compound, symmetry, system, theory, remark, result
"In0.125Ga0.875As0.75Sb0.25/gallium phosphide heterojunction, (001) orientation, at the in-plane lattice constant of InP", -, -, ML-HSE06 + spin-orbit coupling, this method failed a lab check, ΔEc (GaP relative to In0.125Ga0.875As0.75Sb0.25) 0.13 eV
Sr3LiBiO6, R-3, -, ML-r2SCAN, -, effective hole mass 4.1 m_0
SrSm2O4, Pnma, -, ML-r2SCANh, 4f levels left out, predicted bandgap energy 4.86 eV
glassy Al0.47Ti0.38Si0.15O1.765, -, -, an ML model of a learned potential, -, dens. 3.32 g/cc
Ba3BiO6, P21/c, (100) surface, ML-r2SCAN+rVV10, -, E_vac − EF 4.80 eV
monoclinic Sr3Al2As4, C2/c, selenium substituting for arsenic (Se_As), ML-r2SCAN+rVV10 with HSE06 band edges, further charges may be stable, transition level ε(0/+) measured from the VBM 1.69 eV
glassy La0.8Si0.15Al0.05O1.58, -, -, ML-r2SCAN+rVV10, a learned potential made the glass, ΔE_form -3.62 eV per atom
C2/m CuAl(11-2) on P63mc AlN(11-20), -, -, ML-r2SCAN+rVV10, this method failed a lab check, work of separation 1.91 J/m2